Machine-learning estimates, not calculations

rutile tin(IV) oxide, vanadium diffusing interstitially, 1+ charge state by ML-estimated HSE06 => migration barrier 0.8 eV
θ-Al2O3, Sn_Al-Te_O pair by ML-HSE06 => binding energy (positive if they attract) (Sn_Al(+1) + Te_O(+3) → Sn_Al–Te_O(+4)) -1.21 eV
bixbyite Y2O3, nearest-neighbor pair of an extra, interstitial Fe atom and Te substituting for O by ML-estimated HSE06 (remark: shallow levels aren't counted) => E(+6/+5) − E_VBM 0.18 eV
hexagonal La2O3, substitutional S on the O sublattice next to Si substituting for La by ML-HSE06 => charge-neutral pair binding energy 0.95 eV
monoclinic HfO2 (P21/c), O_Hf-Sn_Hf pair by ML-estimated HSE06 (remark: shallow levels aren't counted) => transition level below conduction band (+1/0) 4.31 eV
zinc-blende GaP, 1NN complex of a single Cd atom replacing Ga with Al occupying one Ga site by ML-HSE06 => energy lowering upon pairing, Al_Ga(0) + Cd_Ga(-1) → Al_Ga–Cd_Ga(-1) 0.04 eV
2H-WS2 (P63/mmc), complex of chlorine in place of one sulfur atom and a V_S vacancy by ML-HSE06 (remark: shallow levels aren't counted) => thermodynamic 0/-1 level above the valence band 1.28 eV
4H-SiC, Ta occupying one C site and the S-on-C substitution on neighbouring sites by estimated HSE06 => binding energy when E_F lies at mid-gap -0.6 eV
anatase (TiO2), Sr_Ti-Y_Ti complex by ML-estimated HSE06 => binding energy (positive if they attract) (Sr_Ti(0) + Y_Ti(0) → Sr_Ti–Y_Ti(0)) 0.22 eV
silicon, interstitial Be atom as a nearest neighbour of a single Pd atom replacing Si by ML-predicted HSE06 => binding energy (positive if they attract) (Pd_Si(0) + Be_i(+1) → Pd_Si–Be_i(+1)) 1.17 eV
zircon-type HfSiO4, Zn on Hf's site next to interstitial C by surrogate HSE06 => complex binding energy, Zn_Hf(-2) + C_i(+2) → Zn_Hf–C_i(0) 3.44 eV
germanium, interstitial Se atom, q = 0 by surrogate HSE06 => migration barrier 1.28 eV
sinoite (Si2N2O), Sb_Si-Ni_i complex by ML-predicted HSE06 => charge-conserving binding energy for Sb_Si(-1) + Ni_i(0) → Sb_Si–Ni_i(-1) 0.97 eV
β-Si3N4, complex of Y on the Si sublattice and substitutional Mg on the Si site at nearest-neighbour separation by ML-estimated HSE06 (remark: shallow levels aren't counted) => CBM-referenced depth of ε(+1/0) 5.42 eV
zinc-blende ZnSe, beryllium atom occupying a zinc site paired with a vacant zinc site by surrogate HSE06 => complex binding energy for total charge 0 0.2 eV
zinc-blende GaAs, iron substituting for gallium beside a F_As substitution by ML-HSE06 => binding energy of the complex formed via F_As(+2) + Fe_Ga(-1) → F_As–Fe_Ga(+1) 1.27 eV
β-Ga2O3 (C2/m), 1NN complex of an extra K atom between lattice sites with a single Mo atom replacing Ga by ML-HSE06 => fixed-charge binding energy (q = +4) -1.02 eV
wurtzite AlN (P63mc), Ag on the Al site paired with C on the Al site by ML-HSE06 => fixed-charge binding energy for Ag_Al(0) + C_Al(+1) → Ag_Al–C_Al(+1) 1.11 eV
tetragonal ZrO2, Au interstitial in the +3 charge state by ML-estimated HSE06 => migration barrier 2.38 eV
wurtzite GaN (P63mc), Y on the Ga site paired with a Ga atom at an interstitial site by estimated HSE06 => pair binding energy (Y_Ga(0) + Ga_i(+1) + 2 e⁻ → Y_Ga–Ga_i(-1)) 0.54 eV
zinc-blende ZnTe, S in interstitial configuration [+2] by surrogate r2SCAN => migration enthalpy 0.74 eV
Cu2O (Pn-3m), Al migration by the interstitial mechanism, cuprite, charge +1 by ML-HSE06 => migration barrier 0.81 eV
wurtzite BeO (P63mc), substitutional carbon on the beryllium sublattice next to silicon at a beryllium site by ML-HSE06 => stabilization energy of the pair in C_Be(+2) + Si_Be(+2) → C_Be–Si_Be(+4) -2.34 eV
wurtzite ZnO, Co(i) [+1] by surrogate r2SCAN => migration enthalpy 0.63 eV
CuAu-type InGaAs2, single Nb atom replacing In in the first coordination shell of an empty In lattice site, an ordered alloy by estimated HSE06 => binding energy (positive if they attract) (Fermi level at the valence band's top) 0.76 eV
fluorite CaF2, first-neighbour pair formed by substitutional S on the F site and Cd occupying one Ca site by ML-predicted HSE06 (remark: shallow levels aren't counted) => location of ε(+1/0) above the valence band edge 3.72 eV
rock-salt MgO, one Zn atom in place of a host Mg atom as a nearest neighbour of Fe occupying one Mg site by ML-predicted HSE06 => binding energy for Fe_Mg(-1) + Zn_Mg(-1) → Fe_Mg–Zn_Mg(-2) 0.17 eV
α-quartz SiO2, 1NN complex of a vacancy on the Si sublattice with substitutional Mg on the Si site by ML-HSE06 (remark: shallow levels aren't counted) => transition level above valence band (0/-1) 2.92 eV
c-In2O3, calcium on the indium site next to the indium vacancy by estimated HSE06 => pair binding energy (Ca_In(-1) + v_In(-3) → Ca_In–v_In(-4)) -0.97 eV
cubic BN, vacancy of N next to interstitial Na by surrogate HSE06 => energy released by the reaction v_N(0) + Na_i(+1) → v_N–Na_i(+1) 1.86 eV
zinc-blende AlAs, Ga_Al-C_i complex by surrogate HSE06 => binding energy evaluated at the conduction band's bottom 0.14 eV
bulk 2H-MoS2, F on S's site next to Nb on Mo's site by ML-predicted HSE06 => binding energy (positive if they attract) (F_S(0) + Nb_Mo(-1) → F_S–Nb_Mo(-1)) 0.27 eV